Approximate values from a learned model:

PbAmF7 (P21, no. 4)
functional: ML-HSE06 hybrid DFT
estimated band gap: 2.64 eV

CdTe(110) [F-43m] covered by Ta2C(01-11) [P-3m1]
functional: ML-r2SCAN+rVV10
remark: this method failed a lab check
work of interfacial separation: 1.37 J/m^2

Sc3Cu2 (P4/mbm, no. 127)
functional: ML-r2SCAN meta-GGA
estimated band gap: 0.00 eV

I4/mmm SnF4(001) on P4/nmm PrOCl(001)
functional: ML-r2SCAN+rVV10 with HSE06 band edges
remark: 4f levels left out
valence band offset (SnF4 relative to PrOCl): -4.35 eV

LiZn2AgP2 (Pna21), (100) surface, from the bulk band edges
functional: ML-r2SCAN meta-GGA
ionization energy: 4.16 eV

Li3Na(SeS)(CCl3) (P1, no. 1)
functional: ML-HSE06 hybrid DFT
estimated band gap: 3.69 eV

KSrBiWO6(210) slab (P42/nnm, no. 134)
functional: ML-r2SCAN meta-GGA
ionization energy: 5.18 eV

Bi2TeS2 (P-3m1, no. 164)
functional: ML-HSE06 hybrid DFT
estimated band gap: 1.34 eV

YScTa2N3 (Cmcm)
functional: ML-r2SCAN meta-GGA
bulk elastic modulus: 223 GPa

AlGaAs2(001)/Y2In interface
functional: ML-r2SCAN with HSE06 band edges
remark: this method failed a lab check
ΦBn: 0.47 eV

Li8CdTl3 (Cm)
functional: an ML model of the bands' velocities (r2SCAN, with PBEsol's spin-orbit correction)
plasma energy ħω_p (r2SCAN): 4.42 eV

RaRhSi (P21/c), (001) surface
functional: ML-r2SCAN meta-GGA
electron work function: 2.08 eV

AlSb/Al0.6875Ga0.3125As0.625Sb0.375 interface, pseudomorphic on GaSb(001)
functional: ML-HSE06+SOC
remark: this method failed a lab check
conduction band offset (Al0.6875Ga0.3125As0.625Sb0.375 relative to AlSb): -0.38 eV

Hf(0001) in contact with TiAl-terminated Ti3AlC(111)
functional: ML-r2SCAN+rVV10
remark: this method failed a lab check
work of separation (WoS): 4.28 J/m^2

V3C2 (P6322, no. 182), C/V site exchange, charge: 0
functional: ML-r2SCAN meta-GGA
defect formation energy E_form of a closely spaced antisite pair: 9.49 eV

KIn6SbAs4Te2(001) slab (P-4m2, no. 115), from the bulk band edges
functional: ML-HSE06 hybrid DFT
ionization energy: 2.47 eV

LiGaTeS (R3, no. 146)
functional: ML-HSE06 hybrid DFT
estimated band gap: 3.06 eV

GaTeI (P3m1), (11-20) surface
functional: ML-r2SCAN meta-GGA
ionization energy: 5.77 eV

LiBaGdS3 (Cmcm), (001) surface, from the bulk band edges
functional: ML-HSE06 hybrid DFT
ionization energy: 5.48 eV

Pm-3m ThTe(110) on I4/mmm Ca4As2O(101)
functional: ML-r2SCAN+rVV10 with HSE06 band edges
remark: this method failed a lab check
ΦBn: 0.32 eV

As2Sn3O6(01-12) slab (R-3m, no. 166)
functional: ML-r2SCAN meta-GGA
energy of adsorption of CH3 (r²SCAN meta-GGA): 1.24 eV

a-(HfO2)0.442(ZrO2)0.395(Nb2O5)0.163
functional: ML-r2SCAN+rVV10
remark: a learned potential made the glass
density: 6.66 g cm⁻³

BaTiVCu10O10 (Cm)
functional: ML-HSE06, on the structure from r2SCAN+U
ε_inf: 5.43

Zr(0001) in contact with Ti5Si3(10−10)
functional: ML-r2SCAN+rVV10
remark: this method failed a lab check
work of separation (WoS): 3.87 J/m^2